Estimates, from a fitted model

For each compound: ML-estimated band gap E_g [eV]; ML-estimated atomic volume Ω [Å³ per atom]; ML-estimated volume modulus [GPa]; ML-estimated Debye temperature [kelvins]
GaSb₀.₈₇P₀.₁₃: 0.76 27.2 61 283
Sr₂CdMo₂P₆: 0.74 21.4 65 290
Cd₀.₀₃Mg₀.₉₇O: 6.98 9.43 160 877
KBiAs₂S₆: 1.78 25.0 22 192
Ba₀.₁₇Cd₀.₈₃Se: 1.90 28.2 46 184
Mg3Mo4N3O13F11: 3.99 14.12 28 291
BaSnTe₃Ag₂S: 1.06 30.9 28 148
La₂PCoO₆: 2.49 12.17 140 427
Rb₀.₈₅K₀.₁₅DyS₂: 3.78 27.1 46 267
Rb₂NaInCl₆ (Fm3̄m): 4.69 28.0 21 205
GdZn2B5O11: 6.24 9.39 170 634
ErI₂.₉₄F₀.₀₆: 3.49 41.4 15 118
KZnP₃O₉: 6.98 14.37 36 387
GaB₁₂: 1.89 7.82 190 1043
In₀.₆Ga₀.₄P: 1.84 23.2 76 343
Ca₂InSbO₆: 4.03 12.45 160 508
Sr₀.₃Eu₀.₇Se: 2.23 29.8 49 227
Al0.1Sc0.9N: 1.53 11.09 220 823
Mo₀.₉₅Nb₀.₀₅S₂: 1.83 17.67 54 312
LuSc(CoO₃)₂: 1.42 9.80 210 508
RbSmTe₂ (R3̄m): 2.21 38.0 28 172
Li₀.₃Ag₀.₇AlSe₂: 2.76 23.7 51 225
LaSmP₂Se₈ (I4₁/amd): 1.95 27.0 41 202
LuSeF: 3.07 20.6 70 260
Cu(SI3)2: 1.58 35.4 13 115
PtC₄S₂I₁.₉₈Br₀.₀₂: 1.80 25.1 14 147
Cs₂ZrAg₂Se₄: 2.39 31.0 22 157
CdAgAs: 0.16 20.9 71 197
CuC₀.₉₈Na₀.₀₂SNO₀.₀₁ (R3m): 3.80 17.12 39 259
InOCl (indium oxychloride): 4.07 19.05 37 242
Li₂Zn₂Mo₃O₁₂: 3.63 13.80 46 342
Mn₀.₇₂Zn₀.₂₈O: 3.40 11.27 140 486